crystalline Ir3Mg on amorphous Al2O3 / ML-r²SCAN (remark: a learned potential made the glass) / unrelaxed work of adhesion 2.36 J m⁻²
crystalline Zr$_{3}$Hf gate electrode on Al$_{2}$O$_{3}$, interfacial oxygen 2 nm⁻² / ML-r²SCAN (remark: a learned potential made the glass) / unrelaxed work of adhesion 3.37 J m⁻²
Y$_{3}$Nb gate electrode on HfO$_{2}$ / ML-r²SCAN (remark: a learned potential made the glass) / unrelaxed work of adhesion 3.77 J m⁻²
crystalline VAlC$_{2}$ gate electrode on Al$_{2}$O$_{3}$ / ML-r²SCAN (remark: a learned potential made the glass) / unrelaxed work of adhesion 2.39 J m⁻²
CoSr gate electrode on SiO$_{2}$ / ML-r²SCAN (remark: a learned potential made the glass) / unrelaxed work of adhesion 2.23 J m⁻²
Mo$_{3}$Ca gate electrode on HfO$_{2}$, interfacial oxygen 4.5 nm⁻² / ML-r²SCAN (remark: a learned potential made the glass) / unrelaxed work of adhesion 3.03 J m⁻²
PdNi gate electrode on HfO$_{2}$, interfacial oxygen 2 nm⁻² / ML-r²SCAN (remark: a learned potential made the glass) / unrelaxed work of adhesion 2.05 J m⁻²
AgCa gate electrode on HfSiO$_{4}$, interfacial oxygen 2 nm⁻² / ML-r²SCAN (remark: a learned potential made the glass) / unrelaxed work of adhesion 2.18 J m⁻²
Sn$_{3}$Pt gate electrode on SiO$_{2}$ / ML-r²SCAN (remark: a learned potential made the glass) / unrelaxed work of adhesion 0.04 J m⁻²
V3Nb on amorphous HfO2 / ML-r²SCAN (remark: a learned potential made the glass) / unrelaxed work of adhesion 3.49 J m⁻²
crystalline Cu$_{3}$Pd gate electrode on HfO$_{2}$ / ML-r²SCAN (remark: a learned potential made the glass) / unrelaxed work of adhesion 0.96 J m⁻²
crystalline CdTa gate electrode on HfO$_{2}$, interfacial oxygen 7 nm⁻² / ML-r²SCAN (remark: a learned potential made the glass) / unrelaxed work of adhesion 2.89 J m⁻²
Co$_{3}$Hf gate electrode on SiO$_{2}$ / ML-r²SCAN (remark: a learned potential made the glass) / unrelaxed work of adhesion 1.82 J m⁻²
crystalline Zr$_{3}$Hf gate electrode on Al$_{2}$O$_{3}$, interfacial oxygen 4.5 nm⁻² / ML-r²SCAN (remark: a learned potential made the glass) / unrelaxed work of adhesion 2.81 J m⁻²
Y$_{3}$Co gate electrode on HfSiO$_{4}$, interfacial oxygen 4.5 nm⁻² / ML-r²SCAN (remark: a learned potential made the glass) / unrelaxed work of adhesion 2.73 J m⁻²
crystalline VAuC$_{2}$ gate electrode on HfO$_{2}$ / ML-r²SCAN (remark: a learned potential made the glass) / unrelaxed work of adhesion 1.35 J m⁻²